Properties predicted by machine learning for known or invented materials.

Compound & Symmetry & Method & Remark & Result \\
\hline
Pb$_{3}$Ba/a-HfO$_{2}$ & - & ML-r²SCAN & a learned potential made the glass & rigid work of separation 1.45 J/m2 \\
NaCl(001) (rock salt type) covered by In(101) & - & ML-r²SCAN+rVV10 with HSE06 band edges & - & n-type SBH 2.71 eV \\
PbBi$_{2}$S$_{4}$(001)/Si(110) junction, lattice match 2 & - & ML-r²SCAN+rVV10 & this method failed a lab check & ideal work of separation (W$_{sep}$) 1.45 J/m2 \\
orthorhombic O$_{4}$RaW & Cmcm & ML-r²SCAN & - & average electron effective mass 0.93 m₀ \\
tetragonal H$_{5}$MgRb$_{3}$ & I4/mcm & ML-r²SCAN and HSE06 & - & ε$_{s}$ 8.0 \\
hexagonal MnN(10$\bar{1}$1) surface & P6$_{3}$/mmc & ML-r²SCAN & - & work function 3.97 eV \\
hexagonal GeLiY & P$\bar{6}$2m & ML-r²SCAN & - & Drude plasma frequency 0.64 eV \\
amorphous Ge$_{18.2}$Zr$_{10}$Ga$_{6.2}$O$_{65.6}$ & - & ML-r²SCAN & a learned potential made the glass & total dielectric constant (electronic + ionic) 11.3 \\